ML estimates:

With ML-r²SCAN, we obtain for Zn8TeS7 (F-43m) a Tr(κ_L)/3 of the isotopically pure material at 300 K (BTE, r2SCAN functional) of 17.5 W/m·K. With ML-r²SCAN, we obtain for the Ir4Si(100) surface (Cmmm) a surface formation energy of 2.45 J/m2. With ML-HSE, we obtain for ZrPbS3 (P-3m1) a predicted VBM–CBM gap of 1.53 eV. With ML-HSE, we obtain for BaGd3W2S6O24 (P1) a predicted VBM–CBM gap of 2.40 eV. Calculations on ZnGe2Cl6 (P-31m) with ML-r2SCAN+rVV10 yield a Tr(κ_L)/3 of the isotopically pure material at 300 K (BTE, r2SCAN functional) of 1.07 W/m·K. With ML-r²SCAN, we obtain for RbNaLu2O4 (P6_3/mmc) an electron band mass of 0.56 m_0. Calculations on the LiCdAsS4(301) surface (I-4) with ML-r²SCAN yield a surface formation energy of 0.34 J/m2. Calculations on the NaCuTe6(10-10) surface (P3m1) with ML-r2SCAN+rVV10 yield a surface formation energy of 0.32 J/m2.